Machine-learning estimates, not calculations

Formula  Space group  System  Functional  Remark  Result
zinc-blende InP  -  complex of an As_In substitution and substitutional Si on the P sublattice  ML-predicted HSE06  -  Fermi-level-dependent binding energy at the valence band's top 1.21 eV
rutile TiO2  P42/mnm  C on O's site next to S on O's site  ML-HSE06  -  neutral binding energy 0.79 eV
MgO  Fm-3m  complex of an Al atom occupying a Mg site and La in place of one Mg atom  ML-predicted HSE06  -  binding energy, neutral complex from neutral partners 0.16 eV
β-Si3N4  -  nearest-neighbor pair of a C interstitial and Mg substituting for Si  ML-HSE06  shallow levels aren't counted  transition level below conduction band (0/-1) 3.52 eV
zinc-blende GaP  F-43m  Be atom occupying a Ga site next to W on the Ga site  estimated HSE06  shallow levels aren't counted  transition level above valence band (0/-1) 1.76 eV
rutile GeO2  -  extra, interstitial C atom beside a Li atom occupying a Ge site  estimated HSE06  shallow levels aren't counted  transition level above valence band (+1/-1) 2.09 eV
SnO2  P42/mnm  -5 state of the Fe_Sn–V_Sn complex, rutile  surrogate r2SCAN  -  migration barrier 2.14 eV
zinc-blende SiGe  F-43m  nearest-neighbor pair of C in place of one Si atom and Ag in place of one Si atom, an ordered alloy  surrogate HSE06  shallow levels aren't counted  position of the 0/-1 level above the VBM 0.4 eV
bixbyite In2O3  Ia-3  Sr at a site normally held by In with substitutional Se on the O site as its nearest neighbour  ML-predicted HSE06  -  binding energy (positive if they attract) (Fermi level at the conduction band's bottom) 0 eV
bulk 2H-MoS2  -  F_i defect paired with a single Fe atom replacing Mo at nearest-neighbour distance  ML-estimated HSE06  -  binding energy (positive if they attract) (Fermi level at mid-gap) -0.02 eV
ZnTe  F-43m  Sb on the Zn site beside Hf on the Zn site  ML-predicted HSE06  shallow levels aren't counted  energy of the +1/-1 transition above the valence band top 1.69 eV
θ-Al2O3  C2/m  defect pair of Hf incorporated on the Al sublattice and a vanadium interstitial defect  estimated DFT-HSE06  shallow levels aren't counted  (3+/2+) defect level below the bottom of the conduction band 3.82 eV
CoSi2  Fm-3m  Ta substituting Si and migrating via a Si vacancy, fluorite-type  estimated r2SCAN  -  rate-limiting migration barrier 2.06 eV
wurtzite ZnO  P63mc  Mg at a site normally held by Zn immediately neighbouring the C-on-Zn substitution  ML-HSE06  -  charge-conserving binding energy for C_Zn(0) + Mg_Zn(0) → C_Zn–Mg_Zn(0) 0.24 eV
cubic GaAs  -  Al at a Ga site next to P in place of one Ga atom  estimated HSE06  -  binding energy in the neutral charge state 0.11 eV
wurtzite GaN  P63mc  vacancy of N next to a vacancy of N  estimated HSE06  shallow levels aren't counted  location of ε(+4/+2) above the valence band edge 0.1 eV
C  Fd-3m  boron at a carbon site paired with scandium at a carbon site  estimated HSE06  shallow levels aren't counted  depth of the +1/0 level below the CBM 4.61 eV
CaF2  Fm-3m  Ge migration by the interstitial mechanism, fluorite-type, charge 0  ML-predicted r2SCAN  -  migration energy 0.76 eV
LiTaO3  R3c  Pd migration by the interstitial mechanism, rhombohedral, charge +2  ML-estimated r2SCAN  -  hopping barrier for long-range diffusion 1.92 eV
litharge-type SnO  -  one Nb atom in place of a host Sn atom directly beside K occupying one Sn site  surrogate HSE06  -  equilibrium binding energy at the valence band's top 0.29 eV
In0.5Ga0.5As, with In and Ga in alternate (001) planes (the real alloy is mostly random)  -  Ca substituting for In paired with an As interstitial  estimated HSE06  shallow levels aren't counted  energy of the +1/0 transition above the valence band top 0.35 eV
HfZrO4  Pc  Cr_int, q = 0, ordered ferroelectric  ML-r2SCAN  -  kinetic barrier to long-range diffusion 1.91 eV
diamond-cubic Ge  Fd-3m  substitutional Mo on the Ge site adjacent to the Sb-on-Ge substitution  ML-HSE06  -  energy lowering upon pairing, Mo_Ge(0) + Sb_Ge(+1) → Mo_Ge–Sb_Ge(+1) 0.33 eV
polar orthorhombic HfO2  -  complex of Fe on the Hf sublattice and In at a site normally held by Hf at nearest-neighbour separation  ML-predicted HSE06  -  neutral complex dissociation energy 0.59 eV